Every entry in this file is a machine-learned estimate of what the listed functional would return, not a calculated or measured result. Some random noise has been added.

What does ML-r2SCAN+rVV10 give for the film-substrate work of separation (including relaxation, with the impurity remaining on the surface where it is more stable) of the Mo(110)/NbB(111) (CrB structure) junction incorporating S at 2/3 monolayer coverage (remark: this method has passed no lab check, and failed one on pairs that react)? 1.72 J/m2.
We report the ML-r2SCAN+rVV10 work of separation (relaxed separated slabs minus the joined interface, per unit area, with the impurity on its preferred side) for Os(0001) deposited over 9.9 atoms of H per square nanometre on wurtzite-type ZnO(10-10) (remark: this method failed a lab check: a work of adhesion's change between two substrates) as 1.0 J/m².
The film-substrate work of separation (including relaxation, with the impurity remaining on the surface where it is more stable) obtained with ML-r2SCAN for B-ended CuAl2-type W2B(001) coated with Ca(111), with Zr at 9.7 atoms per nm² at the boundary (remark: not checked against measurements) is 1.6 J/m2.
Here the impurity-modified work of separation for the Pb(001)-on-B-ended NbB2(0001) (aluminium diboride structure) interface carrying H at 4.0 atoms per nm² (remark: not checked against measurements) is given by ML-r2SCAN as 0.5 J/m2.
Density functional theory with ML-r2SCAN+rVV10 puts the work of separation (relaxed separated slabs minus the joined interface, per unit area, with the impurity on its preferred side) for B-ended aluminium diboride-type TiB2(0001) coated with La(001), with C at 1.29 monolayer coverage at the boundary (remark: this method has passed no lab check, and failed one on pairs that react) at about 2.21 J/m2.
For the relaxed adhesion energy (work per area to split the interface, minimized over which surface keeps the impurity) for the Pd(111)/CrB-type VB(111) stack with C at 0.44 monolayer coverage between the layers (remark: not checked against measurements), the ML-r2SCAN value is 2.99 J/m2.
System: the TiN(001)/ZrO2(100) (polar orthorhombic hafnia structure) boundary decorated with 7.8 atoms of N per square nanometre (remark: this method failed a lab check: a work of adhesion's change between two substrates); functional: ML-r2SCAN+rVV10; relaxed film-substrate work of separation: about 1.8 J/m².
The relaxed work of separation (impurity left on the energetically preferred surface) that ML-r2SCAN assigns to a layer of Ag(111) on a substrate of SrO(001) (rock salt structure) with 9.8e14 H atoms per square centimetre sandwiched between them (remark: not checked against measurements) is 0.7 J/m2.
Note that the ML-r2SCAN+rVV10 relaxed work of separation (impurity left on the energetically preferred surface) for Ni2B(101) (CuAl2 structure) covered first with 13.4 atoms of Zr per square nanometre and then with Fe(110) (remark: this method has passed no lab check, and failed one on pairs that react) is 4.5 J/m².
According to ML-r2SCAN, the relaxed film-substrate work of separation for the interface between TiN(001) and Hf-ended aluminium diboride-type HfB2(0001) containing B impurities at 1.1e15 cm⁻² (remark: not checked against measurements) equals about 2.4 J/m2.
Using ML-r2SCAN, we find that the film-substrate work of separation (including relaxation, with the impurity remaining on the surface where it is more stable) for Pt(111) on Al2SiO5(101) (andalusite structure) with 3/4 ML of Zr between them (remark: not checked against measurements) is 0.1 J/m².
In ML-r2SCAN, the separation energy per unit area (after relaxation, impurity kept on the side that minimizes the energy) associated with Bi(0001) deposited over N at an areal density of 13.0 nm^-2 on fluorite-type NiSi2(110) (remark: not checked against measurements) is 0.26 J/m2.
Evaluating the interfacial work of separation (both surfaces relaxed, impurity retained by the one that binds it more strongly) for Y(0001) on TaN(10-11) (ε-TaN structure) with 2.2 N atoms per square nanometre between them (remark: not checked against measurements) with ML-r2SCAN gives about 2.74 J/m².
Property: film-substrate work of separation (including relaxation, with the impurity remaining on the surface where it is more stable); system: the CuAu(101)/Ru-ended caesium chloride-type RuSi(111) boundary decorated with a sheet density of 1.2e15 F atoms per cm² (remark: this method has passed no lab check, and failed one on pairs that react); ML-r2SCAN+rVV10 value: 0.6 J/m².
The ML-r2SCAN prediction for the relaxed work of adhesion of an overlayer of Ag(001) on wurtzite-type ZnO(10-10) with B at 4.0 atoms per nm² at the buried interface (remark: not checked against measurements) is 1.0 J/m².
The ML-r2SCAN result for the relaxed work of adhesion of W(110) on Mn5Si3-type Ti5Si3(10-10) with Cl impurities at 8.6e14 cm⁻² trapped beneath the film (remark: not checked against measurements) is 0.7 J/m².
